Machine-learning estimates, not calculations

compound & method & remark & W$_{sep}$ [J/m2] \\
\hline
P$\bar{3}$m1 Sc$_{2}$C(01$\bar{1}$1) covered by Fm$\bar{3}$m Ca(110) & ML-predicted r2SCAN+rVV10 & - & 1.23 \\
Pnma YScO3(110) on Cm ScAl3N4(010) [wurtzite (11-20)] & ML-predicted r2SCAN+rVV10 & - & 2.57 \\
Pm-3m ScPd3(110) on Pnma Ca3SiO(100) & ML-predicted r2SCAN+rVV10 & this method failed a lab check: work of separation & 2.29 \\
Fm$\bar{3}$m SnF$_{3}$(100) covered by Pnma GeS(100) & ML-predicted r2SCAN+rVV10 & - & 0.19 \\
P4$_{2}$/nmc ZrO$_{2}$(100) covered by Cmcm CaTi$_{2}$O$_{4}$(001) & ML-predicted r2SCAN+rVV10 & this method failed a lab check: work of separation & 1.75 \\
I4/mmm TiGa$_{3}$(101) covered by P6$_{3}$/mmc Be(0001) & ML-predicted r2SCAN+rVV10 & - & 2.87 \\
Pna2$_{1}$ BeSiN$_{2}$(010) covered by P2$_{1}$2$_{1}$2$_{1}$ ZnO$_{2}$H$_{2}$(001) & ML-predicted r2SCAN+rVV10 & - & 2.56 \\
Fd$\bar{3}$m MgAl$_{2}$O$_{4}$(100) covered by Fm$\bar{3}$m CaS(100) & ML-predicted r2SCAN+rVV10 & - & 1.5 \\
Pm-3m TiRe(100) on Pmc21 AlGaN2(010) [wurtzite (10-10)] & ML-predicted r2SCAN+rVV10 & this method failed a lab check: work of separation & 3.08 \\
P2$_{1}$ HfZrO$_{4}$(10$\bar{2}$) [ferroelectric hafnia (210)] covered by Pnma Ca$_{2}$GeO$_{4}$(010) & ML-predicted r2SCAN+rVV10 & - & 2.33 \\
R-3m PdCoO2(0001) on Imma BaAg2(011) & ML-predicted r2SCAN+rVV10 & - & 3.04 \\
Fm-3m ZrC(100) on R-3 Mo3Te4(10-11) & ML-predicted r2SCAN+rVV10 & - & 0.83 \\